Machine-learning estimates, not calculations

Formula & Theory & Work of separation W_sep [J m-2] \\
\hline
α-Cr2O3 (10-11)/rock-salt TbN (100) junction & ML-r2SCAN+rVV10 & 2.06 \\
cubic SiGe (110)/cubic Li3Sb (110) junction & ML-r2SCAN+rVV10 & 1.28 \\
monoclinic BiVO4 (010)/A-type Nd2O3 (01-11) junction & ML-r2SCAN+rVV10 & 1.37 \\
orthorhombic TiGe2 (010)/cubic LiZn (110) junction & ML-r2SCAN+rVV10 & 1.8 \\